Approximate values from a learned model (not first-principles results).

Calculations on SrZnUO5 (strontium zinc uranium oxide) [C2/c, #15] with ML-r²SCAN yield a predicted bandgap energy of 2.2 eV.
With ML-r2SCAN with HSE06 band edges, we obtain for a cobalt self-interstitial in HgCo2O4 (mercury cobalt oxide) [Pnma, #62] (remark: further charges may be stable) a (0/-1) defect level above the top of the valence band of 2.4 eV.
Calculations on Cu4SeS3 [Pmn21] with ML-r²SCAN yield a ħω_p of 3.8 eV.
With ML-r2SCAN with HSE06 band edges, we obtain for PtSi on GaN (0001) (remark: this method failed a lab check) an electron barrier height of 1.1 eV.
With ML-r²SCAN, we obtain for the (20-1) surface of Hf2Ti2Si3 [C2/m] an electron work function of 3.9 eV.
Calculations on the MgSe/GaAs1−xPx (x = 0.375) heterojunction on GaAs(001) with ML-HSE06 with spin–orbit coupling (remark: this method failed a lab check) yield a valence band step from GaAs0.625P0.375 to MgSe of -1.6 eV.
With ML-HSE, we obtain for the (10-3) surface plane of Cr2GeSbMo2O12 [P2_1/m, #11] (from the bulk band edges) an ionization potential (IP) of 6.9 eV.
Calculations on IrO2 on Si (111) with ML-r2SCAN with HSE06 band edges (remark: this method failed a lab check) yield an electron barrier height of 0.5 eV.